NaLaIn2Br6 in R3 / ML-r²SCAN+rVV10 / conduction-band effective mass: 15.2 m₀